ML-r2SCAN predicts that the (001) surface of calcium silver silicide CaAgSi in P2₁/c has a work function of 3.41 eV.